Values estimated by a neural network (not simulated directly)

formula, space group, theory, result
Mn3SiN, Cmcm, ML-r²SCAN, interband contribution to ε_2 at 1 eV 33.5
YSn8Nb3, R3m, ML-r²SCAN, R(550 nm) 56.7 %
K6MgF8, Fm-3m, ML-r2SCAN shifted to the HSE06 gap, lowest photon energy with direct absorption coefficient α_dir ≥ 10 μm⁻¹ 9.07 eV
AgAlTeSe, Cc, ML-r²SCAN, phonon free energy at 100 K 20.5 meV per atom
"Si/In0.125Al0.875P, coherently strained to (001)-oriented ZnSe", -, ML-HSE06 + SOC, estimated E_g(In0.125Al0.875P) 1.89 eV
Tl2BeSe2, Cmc21, ML-r²SCAN, longitudinal d_max 18.3 pC/N
Rb3Cd2Br3Cl4, Immm, ML-r²SCAN, electronic band gap at the r2SCAN level without SOC 2.82 eV
Cs3Al2(AsO4)3, Cm, ML-r²SCAN, cohesive energy 4.67 eV per atom